| compound | symmetry | method | result |
|---|---|---|---|
| La2PdSb | P4/mmm | ML-r2SCAN+rVV10 | estimated energy gap including spin-orbit interaction 0.00 eV |
| Tl4Zn3In | P4/mmm | ML-r2SCAN | interband ε2 at 3 eV 6.87 |